Surrogate-model predictions

- 4H-CSi, gold-fluorine pair (Au<sub>Si</sub>–F<sub>i</sub>): ML-HSE06 binding energy (Fermi level in the middle of the gap, positive = bound) 0.41 eV